Calculated results with some random noise added

| compound | symmetry | case | theory | remark | binding energy, neutral complex from neutral partners [eV] |
|---|---|---|---|---|---|
| monoclinic HfO2 | P21/c | Ta occupying one Hf site as a nearest neighbour of a single S atom replacing O | approximate HSE06 | a level of S_O–Ta_Hf may be missing | -0.06 |